crystal, space group, system, functional, VBM depth below vacuum [eV]
HfO2, P42/nmc, (100) surface, ML-r2SCAN, 6.51